Al$_3$AgGe$_3$ [R$\bar{3}$, no. 148]; ML-DFT (r2SCAN); imaginary part of the interband dielectric function at 1.5 eV: 21.7
LaY3Ga9Ge6Rh3 [P4/mmm]; ML-DFT (r2SCAN); imaginary part of the interband dielectric function at 1.5 eV: 28.9
Sn$_4$IrPdBa$_2$ [Amm2, no. 38]; ML-DFT (r2SCAN); imaginary part of the interband dielectric function at 1.5 eV: 12.4
AlMn$_6$Ti [P4/mmm, no. 123]; ML-DFT (r2SCAN); imaginary part of the interband dielectric function at 1.5 eV: 25.7
Ta5Zn2SiB2 [P4/mbm]; ML-DFT (r2SCAN); imaginary part of the interband dielectric function at 1.5 eV: 25.5
In$_2$Nb$_9$Rh [P4/mmm, no. 123]; ML-DFT (r2SCAN); imaginary part of the interband dielectric function at 1.5 eV: 43.1
NaTi6O11 [C2/m]; ML-DFT (r2SCAN); imaginary part of the interband dielectric function at 1.5 eV: 2.09
InY$_7$Ge$_2$Te$_5$ [Cmc2$_1$, no. 36]; ML-r²SCAN+rVV10; imaginary part of the interband dielectric function at 1.5 eV: 9.4